La4SeI5 (space group C2/m, monoclinic) by ML-r²SCAN+rVV10 -> shear modulus 14.7 GPa
SnMo2S8 (space group P213) by ML-r2SCAN -> shear modulus 11.9 GPa
LaSc6Cu2Sb3Pd12 (space group Pm) by ML-r2SCAN -> shear modulus 36.4 GPa
YMgPd4Ga2 (space group P6_3mc, hexagonal) by ML-r2SCAN -> shear modulus 38.3 GPa
Tm6SiTe3Se2 (space group C2/m, monoclinic) by ML-r²SCAN+rVV10 -> shear modulus 45.1 GPa
BaY2WTe6 (space group P-1, triclinic) by ML-r2SCAN -> shear modulus 14.2 GPa
Nb13VCr3B4C9 (space group P2_1, monoclinic) by ML-r2SCAN -> shear modulus 171 GPa
Y2Pd2Au (space group P4/mbm) by ML-r2SCAN -> shear modulus 29.0 GPa